Estimates, from a fitted model

# ML-estimated mean atomic volume [Å³ per atom]; ML-estimated energy of formation [eV/atom]; ML-estimated linear thermal expansivity [10⁻⁶/K]
Zr3Bi4O12 is 14.13 -2.43 7.4
Li4ZnW3O12 is 10.48 -2.31 16
CuTl4 is 25.3 0.04 27
TmFe4Mn3O12 is 10.19 -2.12 9
Pb6Li2Cr2N8O is 16.04 -0.17 15
SrGe2Fe2 is 18.60 -0.34 16
CdOsF6 is 14.35 -2.03 19
Mn3S4 is 18.64 -0.85 16